Estimates, from a fitted model

# ML-estimated Debye temperature [K]
Sc0.25In1.75Ir2 = 265
orthorhombic Tb3FeB7 (Cmcm) = 608
Ni6Mo6N = 476
Sr8Ga36.5Si9.5 = 292
Na5NiHO4 = 388
V0.43Ti0.57 = 290
hexagonal SrNi2Al9 (P6/mmm) = 439
ErSiVO = 382
La0.92Ce0.08Ni0.4Te2 = 208
CaMgPb = 248
MgNi3N = 342
Al41Mo8 = 611
YIrSn2 = 239
TaNbTiP3 = 513
Ni3.97Lu0.03Rh = 420
SbF5 = 234
LuZr6Si6 = 478
LaSr0.75Ba0.25NiO4 = 385
BaAgSbTe2S = 170
hexagonal Tm0.25Yb0.75 (P63/mmc) = 124
tetragonal Sm2SnGe2 (P4/mbm) = 246
LuRh0.1Co0.9Ge = 319
Sr3Cr2(SiO4)3 = 607
YbCdZn4 = 269
BaTi2Cl10 = 185
NdSi5Co = 494
CdNi3Si = 337
orthorhombic Dy2W (Pmn21) = 194
InGa6Fe6 = 354
NbNi2Sb = 227
B2Mn0.7Nb0.3 = 831
Ni0.765Ba0.085V2Se4 = 261